Estimated by a model fitted to DFT

Diffusion of nitrogen-site platinum via nitrogen vacancies in WC-type TaN was studied in ML-r²SCAN, where its migration barrier equals 4.82 eV.
Sb migration by the interstitial mechanism in ZrO2 [P21/c] (monoclinic, charge +3) was studied in estimated HSE06, where its migration barrier equals 2.38 eV.
Within ML-estimated r²SCAN, diffusion of boron-site germanium via boron vacancies in zinc-blende BAs (neutral charge state) is found to have a migration barrier of 3.82 eV.
Interstitial titanium diffusion in monoclinic HfO₂ (3+ charge state) was studied in estimated r²SCAN, where its migration barrier equals 2.61 eV.
Within estimated r²SCAN, interstitial tin diffusion in orthorhombic Si₂N₂O (2+ charge state) is found to have a migration barrier of 0.92 eV.
Within estimated r²SCAN, Ca migration by the interstitial mechanism in GeO2 [P42/mnm] (rutile, charge +2) is found to have a migration barrier of 0.66 eV.
Interstitial palladium diffusion in hexagonal BN (2+ charge state) was studied in ML-predicted r²SCAN, where its migration barrier equals 0.41 eV.
Within ML-estimated HSE06, H migration by the interstitial mechanism in InGaAs2 [P-4m2] (ordered zinc-blende, charge -1) is found to have a migration barrier of 0.74 eV.
Diffusion of tantalum-site magnesium via tantalum vacancies in bcc Ta was studied in ML-r²SCAN, where its migration barrier equals 0.78 eV.
Within ML-r²SCAN, diffusion of sulfur-site nitrogen via sulfur vacancies in zinc-blende ZnS (1- charge state) is found to have a migration barrier of 2.64 eV.
Interstitial iron diffusion in rhombohedral LaAlO₃ (neutral charge state) was studied in ML-estimated HSE06, where its migration barrier equals 1.23 eV.
P migration by the vacancy mechanism in Cu [Fm-3m] (fcc, on Cu's site, paired with a vacancy of Cu) was studied in ML-r²SCAN, where its migration barrier equals 0.88 eV.
Within surrogate HSE06, P migration by the interstitial mechanism in WSe2 [P63/mmc] (bulk 2H, charge +1) is found to have a migration barrier of 1.15 eV.
B migration by the interstitial mechanism in Cu2O [Pn-3m] (cuprite, charge +1) was studied in surrogate r²SCAN, where its migration barrier equals 0.98 eV.
Interstitial chlorine diffusion in bixbyite Y₂O₃ (1- charge state) was studied in ML-predicted HSE06, where its migration barrier equals 1.62 eV.
Within ML-predicted r²SCAN, interstitial manganese diffusion in β-Ga₂O₃ (1+ charge state) is found to have a migration barrier of 0.32 eV.
Interstitial silver diffusion in zinc-blende GaAs (2+ charge state) was studied in estimated r²SCAN, where its migration barrier equals 0.45 eV.
Diffusion of beryllium-site lanthanum via beryllium vacancies in wurtzite BeO (1- charge state) was studied in estimated HSE06, where its migration barrier equals 2.57 eV.
Within ML-predicted HSE06, Zr migration by the interstitial mechanism in GaSb [F-43m] (zinc-blende, charge 0) is found to have a migration barrier of 1.52 eV.
P migration by the vacancy mechanism in Al2O3 [R-3c] (corundum, on O's site, paired with a vacancy of O, charge -1) was studied in surrogate r²SCAN, where its migration barrier equals 4.81 eV.
Within surrogate r²SCAN, B migration by the vacancy mechanism in ZrN [Fm-3m] (rock-salt, on N's site, paired with a vacancy of N) is found to have a migration barrier of 4.16 eV.
Within surrogate r²SCAN, interstitial sodium diffusion in rhombohedral YOF (1+ charge state) is found to have a migration barrier of 1.97 eV.
Sr migration by the vacancy mechanism in SiC [P63mc] (4H, on Si's site, paired with a vacancy of Si, charge +2) was studied in surrogate r²SCAN, where its migration barrier equals 4.9 eV.
Within estimated r²SCAN, diffusion of calcium-site germanium via calcium vacancies in fluorite-type CaF₂ (neutral charge state) is found to have a migration barrier of 1.99 eV.
Interstitial antimony diffusion in zinc-blende AlAs (1+ charge state) was studied in estimated r²SCAN, where its migration barrier equals 0.88 eV.
Interstitial antimony diffusion in rutile TiO₂ (3+ charge state) was studied in ML-r²SCAN, where its migration barrier equals 1.46 eV.
Interstitial manganese diffusion in zinc-blende GaP (2+ charge state) was studied in surrogate r²SCAN, where its migration barrier equals 0.83 eV.
Interstitial tellurium diffusion in zinc-blende InP (2- charge state) was studied in estimated r²SCAN, where its migration barrier equals 1.07 eV.
Within surrogate r²SCAN, diffusion of ruthenium-site barium via ruthenium vacancies in hcp Ru is found to have a migration barrier of 2.77 eV.
Interstitial tungsten diffusion in bixbyite In₂O₃ (2+ charge state) was studied in ML-predicted r²SCAN, where its migration barrier equals 1.83 eV.
Interstitial bromine diffusion in zircon-type ZrSiO₄ (1- charge state) was studied in ML-HSE06, where its migration barrier equals 0.14 eV.
Within ML-HSE06, diffusion of carbon-site nickel via carbon vacancies in diamond-cubic C (neutral charge state) is found to have a migration barrier of 6.82 eV.